Neither calculated nor measured, every value below is a machine-learned model's estimate of what the named method would find. Some random noise has been added.

Using ML-estimated HSE06, we find that the interstitial trapping energy for a monovacancy with three Si substituted in its first shell in germanium after capturing a single Cr interstitial (remark: all defects neutral) is 4.1 eV.
What does ML-estimated HSE06 give for the pairing energy (isolated neutral defects minus neutral pair, positive if bound) of a single Re atom replacing Si and one F atom in an interstitial position side by side in SiGe, ordered as zinc blende (the real alloy is random)? about 1.36 eV.
For a system consisting of a vacancy with two N on neighbouring lattice sites in Si (Fd-3m) with the W_i defect attached, the ML-estimated HSE06 trap binding energy (last interstitial only, all species neutral, positive if trapped) is about 2.2 eV.
We consider one Al atom in an interstitial position immediately neighbouring a single Zr atom replacing Ge in SiGe (F-43m) (remark: all defects neutral), for which the ML-estimated HSE06 defect-pair binding energy is 3.0 eV.
The predicted neutral binding energy (referenced to the two isolated neutral defects, positive if pairing is favoured) for SiGe (F-43m) containing a single Ru atom replacing Si and the Li-on-Si substitution as nearest neighbours, using ML-estimated HSE06, is 0.6 eV.
Our ML-estimated HSE06 estimate of the pairing energy (isolated neutral defects minus neutral pair, positive if bound) for the F interstitial paired with an interstitial F atom at nearest-neighbour distance in Si (Fd-3m) is about 1.22 eV.
For a single Sn atom replacing Si and Cd occupying one Si site side by side in SiGe (F-43m), the defect-pair binding energy (all species neutral, positive for attraction) expected from ML-estimated HSE06 is 0.3 eV.
For the Mg_Ge substitutional defect and H occupying one Ge site on neighbouring sites in SiGe (F-43m), the pair binding strength (energy by which the neutral pair lies below its separate neutral constituents) expected from ML-estimated HSE06 is 1.98 eV.
For the total association energy (energy released when the vacancy and all dopants come together, all species neutral) for a monovacancy with two Sn and two C substituted in its first shell in silicon, the ML-estimated HSE06 value is 2.7 eV.
For the binding energy (separated minus paired, all defects neutral) for the 1NN complex of the Ba_Si substitutional defect with Mg on the Si sublattice in SiGe, the ML-estimated HSE06 value is about 1.0 eV.
ML-estimated HSE06 predicts the association energy (energy released on pairing, with all species neutral) for one W atom in place of a host Ge atom and the Cl_i defect on neighbouring sites in Ge to be 1.2 eV.
What does ML-estimated HSE06 give for the pair binding energy (energy of the isolated neutral defects minus that of the neutral pair) of an interstitial Cu atom and the Pd_Ge substitutional defect on neighbouring sites in Ge (Fd-3m)? 1.7 eV.
Our ML-estimated HSE06 estimate of the binding energy (cost of moving the two defects far apart, all species neutral) for a complex of the Pd interstitial and one Pd atom in an interstitial position at nearest-neighbour separation in Si (Fd-3m) is 1.0 eV.
At the ML-estimated HSE06 level, the interstitial trapping energy (energy before capture minus energy after, neutral charge states throughout) for the Cu interstitial added to the Mg2V complex in germanium is about 1.6 eV.
The ML-estimated HSE06 data give the association energy (energy released on pairing, with all species neutral) for a complex of an extra S atom between lattice sites and a single Nb interstitial at nearest-neighbour separation in SiGe, ordered as zinc blende (the real alloy is random) as about 0.85 eV.
In ML-estimated HSE06, the neutral binding energy (referenced to the two isolated neutral defects, positive if pairing is favoured) associated with the 1NN complex of Sb substituting for Ge with Y substituting for Ge in SiGe, ordered as zinc blende (the real alloy is random) is about 1.4 eV.
Property: complex binding energy (sum of the two neutral formation energies minus that of the neutral pair); system: a complex of substitutional Na on the Si site and a substitutional Ag atom at nearest-neighbour separation in silicon; ML-estimated HSE06 value: about 1.5 eV.
[ML-estimated HSE06] The sequential binding energy (energy with which the preformed neutral cluster holds one further neutral interstitial) for a cluster of one Al substituted next to a vacancy in silicon with a single H interstitial attached is 2.2 eV.
